Estimated by a model fitted to DFT

{"formula": "Hf0.5Zr0.5O2 in hafnia's polar orthorhombic form, with Hf and Zr in alternate (001) planes", "case": "complex of a single Y atom replacing Zr and one Na atom in place of a host Zr atom at nearest-neighbour separation", "xc": "estimated HSE06", "binding energy, neutral complex from neutral partners [eV]": 0.77}
{"formula": "α-Ge", "case": "Mn_i interstitial beside Bi in place of one Ge atom", "xc": "ML-HSE06", "charge-conserving binding energy for Bi_Ge(+1) + Mn_i(+1) → Bi_Ge–Mn_i(+2) [eV]": -0.09}
{"formula": "wurtzite GaN", "case": "single Ge atom replacing Ga and an interstitial Ga atom on neighbouring sites", "xc": "ML-estimated HSE06", "energy released by the reaction Ge_Ga(+1) + Ga_i(+3) → Ge_Ga–Ga_i(+4) [eV]": -1.53}
{"formula": "ferroelectric orthorhombic HfO2", "case": "Ta on Hf's site next to Te on O's site", "xc": "ML-predicted HSE06", "association energy for Ta_Hf(-2) + Te_O(0) → Ta_Hf–Te_O(-2) [eV]": 1.29}
{"formula": "4H-SiC", "case": "nearest-neighbour pair of a single B atom replacing C and one Na atom in an interstitial position", "xc": "estimated HSE06", "pair binding energy (B_C(0) + Na_i(+1) → B_C–Na_i(+1)) [eV]": 0.46}
{"formula": "alpha-quartz SiO2", "sg": "P3221", "case": "Cu on Si's site next to interstitial K", "xc": "ML-HSE06", "complex binding energy for total charge -2 [eV]": 3.38}
{"formula": "diamond cubic Si", "sg": "Fd-3m", "case": "interstitial Cu paired with a single Ti atom replacing Si at nearest-neighbour distance", "xc": "ML-estimated HSE06", "stabilization energy of the pair in Ti_Si(0) + Cu_i(0) → Ti_Si–Cu_i(0) [eV]": 0.29}
{"formula": "β-Ga2O3", "case": "complex of a Sc_Ga substitution and a H_i interstitial", "xc": "ML-predicted HSE06", "binding energy for Sc_Ga(0) + H_i(+1) → Sc_Ga–H_i(+1) [eV]": 0.09}